Surrogate-model predictions

WN(10-10)/V3Si(100) interface by ML-estimated r2SCAN+rVV10 → work of separation W_sep 3.5 J/m^2
Fm-3m Cu(100) on Fd-3m Lu2Ti2O7(100) by ML-estimated r2SCAN+rVV10 (remark: this method failed a lab check: work of separation) → work of separation W_sep 0.9 J/m^2
Cmcm ZrTe5(010) on Cmcm Y3Ge4(001) by ML-estimated r2SCAN+rVV10 → work of separation W_sep 1 J/m^2
RuAl(100)/HfSiO4(110) interface by ML-estimated r2SCAN+rVV10 (remark: this method failed a lab check: work of separation) → work of separation W_sep 1.6 J/m^2
CuZn(110) on ZnTiO3(10−14) (ilmenite structure) by ML-estimated r2SCAN+rVV10 (remark: this method failed a lab check: a work of adhesion's change between two substrates) → work of separation W_sep 1 J/m^2
Pt3Si(10-1)/K2SiF6(110) interface by ML-estimated r2SCAN+rVV10 (remark: this method failed a lab check: work of separation) → work of separation W_sep 0.5 J/m^2
R-3m LiPb(01-12) on Pm-3n V3Sn(100) by ML-estimated r2SCAN+rVV10 → work of separation W_sep 1.9 J/m^2
Zn2SnO4(001) [spinel (100)]/YCuS2(100) interface by ML-estimated r2SCAN+rVV10 → work of separation W_sep 0.9 J/m^2
Pm-3m NbO(100) on Amm2 BaTiO3(100) by ML-estimated r2SCAN+rVV10 (remark: this method failed a lab check: work of separation) → work of separation W_sep 3.9 J/m^2
SrSn(010)/hexagonal La(0001) interface by ML-estimated r2SCAN+rVV10 → work of separation W_sep 1 J/m^2
Ir(111) deposited on PtSi(011) by ML-estimated r2SCAN+rVV10 (remark: this method has passed no lab check, and failed one on pairs that react) → work of separation W_sep 3.6 J/m^2
Be(0001)/Pt(110) interface by ML-estimated r2SCAN+rVV10 → work of separation W_sep 5 J/m^2
P63/mmc Pm(0001) on P-1 In4Sn3O12(01-1) by ML-estimated r2SCAN+rVV10 (remark: this method failed a lab check: work of separation) → work of separation W_sep 3.9 J/m^2
Sb(0001)/TmTl(111) interface by ML-estimated r2SCAN+rVV10 → work of separation W_sep 1.6 J/m^2
Cmcm YGe(001) on Fm-3m Al(110) by ML-estimated r2SCAN+rVV10 → work of separation W_sep 1.9 J/m^2
Cmc21 K2Se3(100) on P21/m HfSe3(10-1) by ML-estimated r2SCAN+rVV10 → work of separation W_sep 0.4 J/m^2
Sr(111) deposited on Ta2C(0001) by ML-estimated r2SCAN+rVV10 (remark: this method has passed no lab check, and failed one on pairs that react) → work of separation W_sep 2 J/m^2
Y2Si2O7(110)/NaLuS2(0001) interface by ML-estimated r2SCAN+rVV10 → work of separation W_sep 0.7 J/m^2
Fm-3m NaBr(100) on Pm-3m KMgH3(100) by ML-estimated r2SCAN+rVV10 → work of separation W_sep 0.2 J/m^2
monoclinic BiVO4(010)/polar orthorhombic ZrO2(100) interface by ML-estimated r2SCAN+rVV10 → work of separation W_sep 2.2 J/m^2
NdZn(100)/Al(110) interface by ML-estimated r2SCAN+rVV10 → work of separation W_sep 2.5 J/m^2
NbGe2(0001)/SnO2(101) interface by ML-estimated r2SCAN+rVV10 (remark: this method failed a lab check: work of separation) → work of separation W_sep 2.2 J/m^2
Pt2Si(112)/Bi2O2Te(103) interface by ML-estimated r2SCAN+rVV10 (remark: this method failed a lab check: work of separation) → work of separation W_sep 1.3 J/m^2
Pmn21 TaIrTe4(001) on Fd-3m Bi2Ir2O7(111) by ML-estimated r2SCAN+rVV10 → work of separation W_sep 1 J/m^2
CaH2(100)/RbBr(100) interface by ML-estimated r2SCAN+rVV10 → work of separation W_sep 0.3 J/m^2
Im-3m Li(100) on C2/m Nb6C5(11-1) by ML-estimated r2SCAN+rVV10 → work of separation W_sep 2.5 J/m^2
P213 CoSi(100) on P63/mmc SrCuAs(10-12) by ML-estimated r2SCAN+rVV10 (remark: this method failed a lab check: work of separation) → work of separation W_sep 1.8 J/m^2
Li2AgSb(110)/tetragonal PbTiO3(100) interface by ML-estimated r2SCAN+rVV10 → work of separation W_sep 1.3 J/m^2
RuB2(001)/RbLuO2(0001) interface by ML-estimated r2SCAN+rVV10 (remark: this method failed a lab check: work of separation) → work of separation W_sep 0.5 J/m^2
MoSe2(0001)/CeO2(111) interface by ML-estimated r2SCAN+rVV10 → work of separation W_sep 0.4 J/m^2
P63/mmc MnSb(10-10) on Pm-3m PbTiO3(110) by ML-estimated r2SCAN+rVV10 (remark: this method failed a lab check: work of separation) → work of separation W_sep 1.4 J/m^2
PrHg(110)/TiW(110) [bcc (110)] interface by ML-estimated r2SCAN+rVV10 → work of separation W_sep 2.6 J/m^2